Approximate values from a learned model (not simulated directly)

ML-hybrid DFT (HSE06) run on O9 V3 Y1 (001) surface (C2/c), from the bulk band edges finished: E_vac − E_CBM = 4.60 eV